crystal & symmetry & case & method & defect formation enthalpy ΔH$_{f}$ [eV] \\
\hline
Cr$_{2}$NaRb$_{3}$O$_{8}$ & P-3m1 & neutral $\mathrm{Va_{O}}$, O-rich & ML-PBEsol & 3.65 \\
NH4In4IBr4 & P-4 & neutral I vacancy, I-rich & ML-r²SCAN & 2.15 \\
PbHgAc & I-4m2 & neutral $\mathrm{Va_{Hg}}$, Hg-rich & ML-r²SCAN & 0.78 \\
SrScAu2 & P4/mmm & neutral Sr vacancy, Sr-rich & ML-r²SCAN & 1.74 \\
TaHfLaCa$_{3}$O$_{9}$ & P-1 & neutral $\mathrm{Va_{O}}$, O-rich & ML-HSE06 & 6.80 \\
Ca2Mo5O8 & Cc & neutral O vacancy, O-rich & ML-r²SCAN & 4.83 \\
AgAuSeS3 & P21/m & neutral S vacancy, S-rich & ML-r²SCAN & 1.04 \\
Al$_{4}$CuPtSr$_{2}$ & Amm2 & neutral $\mathrm{Va_{Sr}}$, Sr-rich & ML-r²SCAN & 2.65 \\